# Machine-learning estimates for possibly hypothetical materials (not calculations)

- Ru3 S17 Se4 Sn15 (P21): ML-r2SCAN+rVV10 directionally averaged lattice thermal conductivity κ_l at 300 K for a monoisotopic composition (Peierls–Boltzmann equation, r2SCAN) 1.31 W/m·K
- scandium aluminum gallium antimonide (Sc2AlGaSb4) (P-4m2): ML-r2SCAN+rVV10 directionally averaged lattice thermal conductivity κ_l at 300 K for a monoisotopic composition (Peierls–Boltzmann equation, r2SCAN) 6.3 W/m·K
- holmium tin telluride (Ho2SnTe4) (C2/m): ML-r²SCAN directionally averaged lattice thermal conductivity κ_l at 300 K for a monoisotopic composition (Peierls–Boltzmann equation, r2SCAN) 0.99 W/m·K
- Al2 Ca1 O6 Ti1 (R-3): ML-r²SCAN directionally averaged lattice thermal conductivity κ_l at 300 K for a monoisotopic composition (Peierls–Boltzmann equation, r2SCAN) 10.4 W/m·K
- Rb2NaPdF6 (Pna21), at 300 K: ML-r²SCAN lattice thermal conductivity without isotope scattering 0.87 W/m·K
- barium fluoride (BaF2) (Fm-3m), at 300 K: ML-r²SCAN lattice thermal conductivity without isotope scattering 7.8 W/m·K
- C14H18BrNO4S (P21), at 300 K: ML-r2SCAN+rVV10 lattice thermal conductivity without isotope scattering 1.15 W/m·K
- Gd1 H2 Li1 O1 (Pnma), at 300 K: ML-r²SCAN lattice thermal conductivity without isotope scattering 6.9 W/m·K
- calcium zirconium oxide (Ca2ZrO4) (P4322): ML-r²SCAN directionally averaged lattice thermal conductivity κ_l at 300 K for a monoisotopic composition (Peierls–Boltzmann equation, r2SCAN) 7.6 W/m·K
- erbium nickel yttrium sulfide (Er3NiYS7) (P63), at 300 K: ML-r²SCAN lattice thermal conductivity without isotope scattering 1.46 W/m·K
- Mg2CrMoO8 (P-6m2), at 300 K: ML-r²SCAN lattice thermal conductivity without isotope scattering 4.9 W/m·K
- Ag3PSe4 (R3), at 300 K: ML-r2SCAN+rVV10 lattice thermal conductivity without isotope scattering 0.310 W/m·K